# Learned estimates of DFT results for known or invented materials (not first-principles results)

When V_O in sodium silver oxide (Na3AgO2) (Ibam) is calculated with ML-r²SCAN with HSE06 band edges (remark: further charges may be stable), the trap level E_t − E_v (+1/0) is 0.8 eV.
When N_O in lithium oxide (Li2O2) (C2/m) is calculated with ML-r²SCAN with HSE06 band edges (remark: further charges may be stable), the trap level E_t − E_v (+1/0) is 1.2 eV.
We ran ML-hybrid DFT (HSE06) on Mo_N in yttrium bismuth nitride (YBi7N8) (Cm) (remark: further charges may be stable) and found that its trap level E_t − E_v (+1/0) is 1.1 eV.
When V on Mg's site in CsMgInS3 (Cmcm) is calculated with ML-DD-RSH-CAM (remark: further charges may be stable), the trap level E_t − E_v (+1/0) is 2.2 eV.
We ran ML-r²SCAN with HSE06 band edges on S_P in Ga4P4SZn (P1) (remark: further charges may be stable) and found that its trap level E_t − E_v (+1/0) is 2.4 eV.
When O vacancy in Hf2ON2 (I4/mmm) is calculated with ML-r²SCAN with HSE06 band edges (remark: further charges may be stable), the trap level E_t − E_v (+1/0) is 1.6 eV.
We ran ML-r²SCAN with HSE06 band edges on Fe on Zn's site in ZnO (P63mc) (remark: further charges may be stable) and found that its trap level E_t − E_v (+1/0) is 2.2 eV.
We ran ML-hybrid DFT (HSE06) on La_Ba in barium tin telluride (Ba5SnTe6) (C2/m) (remark: further charges may be stable) and found that its trap level E_t − E_v (+1/0) is 2.3 eV.
We ran ML-hybrid DFT (HSE06) on Sn_In in silver indium oxide (AgInO2) (R-3m) (remark: further charges may be stable) and found that its trap level E_t − E_v (+1/0) is 1.5 eV.
When F_O in tetragonal MoO6Sr2Zn is calculated with ML-hybrid DFT (HSE06) (remark: further charges may be stable), the trap level E_t − E_v (+1/0) is 3.1 eV.
When N on O's site in K24Ir8O33 (Amm2) is calculated with ML-hybrid DFT (HSE06) (remark: further charges may be stable), the trap level E_t − E_v (+1/0) is 0.3 eV.
We ran ML-r²SCAN with HSE06 band edges on Ge_Ti in GeO8Ti3 (P-43m) (remark: further charges may be stable) and found that its trap level E_t − E_v (+1/0) is 0.8 eV.